Estimates from a network trained on simulations (not simulated directly).

crystal & space group & functional & estimated band-gap energy [eV] \\
\hline
C₅H₅NO₃S & P2₁/c, No. 14 & ML-r2SCAN+rVV10 & 3.30 \\